Machine-learning estimates, not calculations

Calculations on a complex of substitutional silver on the zirconium sublattice and sodium at a zirconium site in ZrSiO4 (I41/amd) with estimated HSE06 (remark: shallow levels aren't counted) yield a transition level above valence band (0/-1) of 0.71 eV.
With surrogate HSE06, we obtain for phosphorus substituting for germanium paired with tellurium on the germanium site in germanium a binding energy (positive if they attract) (P_Ge(+1) + Te_Ge(+2) + e⁻ → P_Ge–Te_Ge(+2)) of -0.26 eV.
With ML-predicted HSE06, we obtain for a single Cu interstitial adjacent to one Ga atom in place of a host O atom in hexagonal La2O3 (P-3m1) (remark: shallow levels aren't counted) a +1/0 level, VBM-referenced of 3.03 eV.
With ML-HSE06, we obtain for a single Cu atom replacing Si paired with one Si atom in an interstitial position at nearest-neighbour distance in silicon a binding energy of the pair in charge state +1 of 3.77 eV.
Calculations on the Re_Ca-Cl_i complex in fluorite CaF2 with ML-predicted HSE06 yield a binding energy (positive if they attract) (Re_Ca(-2) + Cl_i(-1) → Re_Ca–Cl_i(-3)) of -0.13 eV.
With ML-estimated HSE06, we obtain for a nearest-neighbor pair of a B vacancy and Mg at a B site in h-BN a binding energy (positive if they attract) (between neutral defects) of 3.91 eV.
Calculations on the nearest-neighbour configuration of In substituting for Ti and the Se-on-O substitution in rutile TiO2 with surrogate HSE06 yield an energy lowering upon pairing, In_Ti(+1) + Se_O(+4) → In_Ti–Se_O(+5) of 0.62 eV.
With ML-predicted HSE06, we obtain for the Be_Zn-V_O pair in InGaZnO4 (P2/m) (an ordered alloy) a complex binding energy with E_F at the conduction band's bottom of -0.05 eV.
With surrogate HSE06, we obtain for the Bi_Si-Mn_i pair in 4H-SiC a complex binding energy with E_F at the valence band's top of -1.06 eV.
With ML-estimated r2SCAN, we obtain for the P_C–V_C complex in TaC (Fm-3m) (rock-salt) an activation energy for migration of 3.73 eV.
Calculations on the Al_Hf-Ti_Zr pair in HfZrO4 (Pc) (an ordered alloy) with ML-estimated HSE06 (remark: shallow levels aren't counted) yield an energy of the -1/-2 transition below the conduction band bottom of 1.56 eV.
With estimated r2SCAN, we obtain for Ge on the Zn site paired with a Zn vacancy [0] in wurtzite ZnO a migration barrier of 1.72 eV.
Calculations on the nearest-neighbour pair of substitutional Mo on the Ga site and N on the O sublattice in β-Ga2O3 (C2/m) with estimated HSE06 yield a binding energy with the Fermi level at the conduction band's bottom of 0.08 eV.
With ML-estimated HSE06, we obtain for the 1NN complex of a single Mg atom replacing W with the Cl_S substitutional defect in tungstenite (WS2) (P63/mmc) a charge-neutral pair binding energy of 2.36 eV.
Calculations on a complex of vanadium in an interstitial position and interstitial Ge in zinc blende SiGe (alloy in an ordered configuration) with ML-estimated HSE06 yield a complex binding energy for Fermi level in the middle of the gap (positive if bound) of 1.16 eV.
Calculations on the first-neighbour pair formed by Sn at a site normally held by Zr and substitutional Ca on the Zr site in monoclinic ZrO2 with estimated HSE06 yield a binding energy (positive if they attract) (between neutral defects) of 0.41 eV.